Output of a DFT surrogate for real and hypothetical materials (not calculations).

ML-r2SCAN+rVV10 run on a-Sb–Te–Se (30 at.% Sb, 48 at.% Te and 22 at.% Se) (remark: a learned potential made the glass) finished: Young's modulus = 20 GPa
ML-r2SCAN run on amorphous Ni78Ga22 (remark: a learned potential made the glass; the modulus is about 15% above a fully relaxed glass's) finished: Young's modulus = 115 GPa
ML-r2SCAN+rVV10 run on amorphous tellurium bismuth oxide (Bi/(Te+Bi) = 0.38) (remark: a learned potential made the glass) finished: Young's modulus = 41 GPa
ML-r2SCAN+rVV10 run on amorphous magnesium lanthanum niobium oxide (La/(Mg+La+Nb) = 0.22, Nb/(Mg+La+Nb) = 0.14) (remark: a learned potential made the glass) finished: Young's modulus = 104 GPa
ML-r2SCAN+rVV10 run on amorphous lanthanum niobium aluminum oxide (Nb/(La+Nb+Al) = 0.3, Al/(La+Nb+Al) = 0.1) (remark: a learned potential made the glass) finished: Young's modulus = 82 GPa
ML-r2SCAN+rVV10 run on a-La–Sb–Te (3 at.% La, 8 at.% Sb and 89 at.% Te) (remark: a learned potential made the glass) finished: Young's modulus = 20 GPa
ML-r2SCAN+rVV10 run on amorphous indium hafnium germanium oxide (Hf/(In+Hf+Ge) = 0.15, Ge/(In+Hf+Ge) = 0.14) (remark: a learned potential made the glass) finished: Young's modulus = 108 GPa
ML-r2SCAN+rVV10 run on a-SiBaON (34 at.% Si, 4.2 at.% Ba, 40.8 at.% O and 21 at.% N) (remark: a learned potential made the glass) finished: Young's modulus = 101 GPa
ML-r2SCAN+rVV10 run on amorphous Ir69Si28Hf3 oxynitride with 26% N (remark: a learned potential made the glass) finished: Young's modulus = 107 GPa
ML-r2SCAN+rVV10 run on amorphous tin indium aluminum oxide (In/(Sn+In+Al) = 0.38, Al/(Sn+In+Al) = 0.17) (remark: a learned potential made the glass) finished: Young's modulus = 124 GPa
ML-r2SCAN+rVV10 run on a-HfAlScYON (26.3 at.% Hf, 10.2 at.% Al, 3 at.% Sc, 3 at.% Y, 19 at.% O and 38.6 at.% N) (remark: a learned potential made the glass) finished: Young's modulus = 162 GPa
ML-r2SCAN+rVV10 run on amorphous aluminum silicon hafnium oxide (Si/(Al+Si+Hf) = 0.15, Hf/(Al+Si+Hf) = 0.06) (remark: a learned potential made the glass) finished: Young's modulus = 144 GPa
ML-r2SCAN+rVV10 run on amorphous Sb23Ge12Se65 (remark: a learned potential made the glass) finished: Young's modulus = 17 GPa
ML-r2SCAN+rVV10 run on a-Hf–H (68 at.% Hf and 32 at.% H, 2.124 g/cc) (remark: a learned potential made the glass) finished: Young's modulus = 109 GPa
ML-r2SCAN+rVV10 run on amorphous Fe59Bi41 oxide (remark: a learned potential made the glass) finished: Young's modulus = 63 GPa
ML-r2SCAN+rVV10 run on amorphous aluminum titanium oxide (Ti/(Al+Ti) = 0.15) (remark: a learned potential made the glass) finished: Young's modulus = 158 GPa
ML-r2SCAN+rVV10 run on a-SiBON (36.5 at.% Si, 1.9 at.% B, 32.6 at.% O and 28.9 at.% N) (remark: a learned potential made the glass) finished: Young's modulus = 150 GPa
ML-r2SCAN+rVV10 run on a-LaAlON (30.9 at.% La, 10.3 at.% Al, 52.9 at.% O and 5.9 at.% N) (remark: a learned potential made the glass) finished: Young's modulus = 83 GPa
ML-r2SCAN+rVV10 run on amorphous aluminum germanium boron oxide (Ge/(Al+Ge+B) = 0.23, B/(Al+Ge+B) = 0.06) (remark: a learned potential made the glass) finished: Young's modulus = 135 GPa
ML-r2SCAN run on amorphous Ni76B17Fe7 (remark: a learned potential made the glass; the modulus is about 15% above a fully relaxed glass's) finished: Young's modulus = 132 GPa
ML-r2SCAN+rVV10 run on a-HfLuON (33.9 at.% Hf, 3.4 at.% Lu, 42.7 at.% O and 20.1 at.% N) (remark: a learned potential made the glass) finished: Young's modulus = 159 GPa
ML-r2SCAN+rVV10 run on amorphous Si13As4Se49Sb34 (remark: a learned potential made the glass) finished: Young's modulus = 18 GPa
ML-r2SCAN+rVV10 run on amorphous Fe58H42 oxynitride with 44% N (remark: a learned potential made the glass) finished: Young's modulus = 83 GPa
ML-r2SCAN+rVV10 run on amorphous Ir34Na27La23Al16 oxide (remark: a learned potential made the glass) finished: Young's modulus = 69 GPa